Task: estimate the ML-HSE06 hybrid DFT result for Fe9O2Te13Tl3 [P-6].
Answer: electronic permittivity 10.2

Q: What does ML-r2SCAN meta-GGA give for the (221) AuB2Fe2 surface [P4/mbm]?
A: The surface energy is 1.68 J/m².

Task: estimate the ML-r2SCAN+rVV10 result for La4Se5Y [I4/mmm].
Answer: formation energy -2.21 eV per atom

Q: What does ML-r2SCAN meta-GGA give for a neutral Ga vacancy in GaSb [I4_1/a] (Ga-rich)?
A: The formation energy is 1.76 eV.

Task: estimate the ML-HSE06 hybrid DFT result for P vacancy in RaSi2P2 [P42mc] (remark: further charges may be stable).
Answer: transition level above valence band (+1/0) 0.86 eV

Q: What does ML-HSE06 hybrid DFT give for NaS4TiY [Pbcm]?
A: The electronic permittivity is 6.04.

Q: What does ML-r2SCAN meta-GGA give for Rb5SnP3 [Pnma]?
A: The mean lattice thermal conductivity with one isotope of each element at 300 K by the Boltzmann equation in r2SCAN is 0.39 W/(m K).

Task: estimate the ML-r2SCAN meta-GGA result for glassy LaSiON (21.5 at.% La, 18.3 at.% Si, 42.7 at.% O and 17.5 at.% N) (remark: a learned potential made the glass).
Answer: static dielectric constant 18.0

Q: What does ML-r2SCAN+rVV10 give for cubic SnTe(110)/orthorhombic InGaN2(100) [wurtzite (11-20)] (remark: this method failed a lab check)?
A: The work of separation is 1.16 J/m².

Task: estimate the ML-r2SCAN+rVV10 result for CuRbS3Si [C2/m].
Answer: estimated band gap 2.13 eV

Task: estimate the ML-r2SCAN+rVV10 with HSE06 band edges result for ML GaSe on a PdBi2 electrode (remark: this method failed a lab check).
Answer: electron barrier 0.51 eV

Q: What does ML-DFT (PBEsol) give for the (01-11) LiS4Ti2 surface [P-3m1]?
A: The work function is 5.07 eV.

Task: estimate the ML-r2SCAN meta-GGA result for Au2Mg3Mn3Rh [P-62m].
Answer: plasma frequency 3.77 eV

Q: What does ML-HSE06 + SOC give for In0.1875Ga0.8125As0.4375Sb0.5625/In0.5Al0.5As0.25P0.75 on InP(001) (remark: this method failed a lab check)?
A: The hole barrier from the first layer into the second is 1.00 eV.

Q: What does ML-r2SCAN+rVV10 with HSE06 band edges give for rhombohedral CuAlO2(01-12) grown on rhombohedral RbTmS2(0001), fit 2 (remark: 4f levels left out)?
A: The valence offset (film less substrate) is -2.81 eV.

Q: What does ML-HSE06 + SOC give for ZnSe/ZnS0.1875Se0.8125 on GaAs(001) (remark: this method failed a lab check)?
A: The electron barrier from the first layer into the second is 0.02 eV.

Q: What does ML-r2SCAN+rVV10 give for the (001) surface of K2CaSiSe4 [I-42m]?
A: The surface energy is 0.44 J/m².

Q: What does ML-r2SCAN meta-GGA give for calcium monotelluride [P6_3/mmc]?
A: The electronic permittivity is 5.70.

Task: estimate the ML-r2SCAN meta-GGA result for Bi2CaMg2 [P-3m1] (remark: without LO-TO splitting).
Answer: highest zone-center phonon frequency 235 cm⁻¹

Task: estimate the ML-r2SCAN+rVV10 with HSE06 band edges result for the interface between Sn(100) and Hf-terminated orthorhombic perovskite-structured SrHfO3(101).
Answer: electron barrier 2.40 eV

Q: What does ML-HSE06 hybrid DFT give for a Th substitutional on Sr in F10Hf2Sr [C2/c] (remark: further charges may be stable)?
A: The transition level above valence band (+1/0) is 7.77 eV.

Task: estimate the ML-r2SCAN+rVV10 result for ML GeSe on a Nb(110) electrode.
Answer: unrelaxed work of separation 4.53 J/m²

Q: What does ML-r2SCAN+rVV10 with HSE06 band edges give for trigonal SiO2(10-10) grown on orthorhombic GeS(100)?
A: The valence offset (film less substrate) is -3.74 eV.

Q: What does ML-r2SCAN+rVV10 with HSE06 band edges give for Fm-3m Cs2TeCl6(110) on P63mc CdSe(10-10)?
A: The valence offset (film less substrate) is -1.44 eV.